Approximate values from a learned model for possibly hypothetical materials (not calculations)

According to ML-r2SCAN, the Ca$_{5}$Si$_{3}$/O-terminated diamond (110) metal-semiconductor junction has a γ$_{int}$ of -2.45 J m-2.

According to ML-r2SCAN, rhombohedral Sc$_{4}$CuPt$_{2}$Mo (space group R$\bar{3}$m) has a bare plasma frequency ω$_{pl}$ of 3.89 eV.

According to ML-r2SCAN+rVV10, monoclinic Sr$_{2}$LaLiTe$_{4}$ (space group P2/m) has an incompressibility of 35.4 GPa.

At the ML-HSE06 with spin–orbit coupling level, the AlGaP (Al content 18.75%)–ZnMgSe (Zn content 75%) heterointerface grown on Al$_{0.5}$Ga$_{0.5}$P(110) (remark: this method failed a lab check) shows a valence-band offset (Al$_{0.1875}$Ga$_{0.8125}$P minus Zn$_{0.75}$Mg$_{0.25}$Se) of 0.34 eV.

At the ML-r2SCAN level, the (10-10) surface of PdS2Be3 (space group P-3m1) shows a work function Φ of 4.98 eV.

At the ML-r2SCAN level, non-crystalline Co$_{0.47}$B$_{0.3}$P$_{0.12}$Ti$_{0.11}$ (remark: a learned potential made the glass; the modulus is about 15% above a fully relaxed glass's) shows an elastic modulus (E) of 210 GPa.

At the ML-r2SCAN with HSE06's shift level, non-crystalline Zn$_{0.9}$Te$_{0.1}$O$_{1.1}$ (remark: a learned potential made the glass; this method failed a lab check) shows a predicted optical band gap E$_{g}$ from the Tauc plot of 2.43 eV.

At the ML-HSE06 level, monoclinic V$_{2}$S$_{5}$ (space group C2/m) shows an electronic dielectric constant of 10.1.